ML estimates for possibly hypothetical materials (not calculations):

ML-r2SCAN with HSE06's shift run on amorphous S56Y44 oxide (remark: a learned potential made the glass; this method failed a lab check) finished: estimated Eg (Tauc) = 6.54 eV
ML-r2SCAN+rVV10 run on Cs2RbK6P3 [P-3m1], (0001) surface finished: E_surf = 0.23 J/m2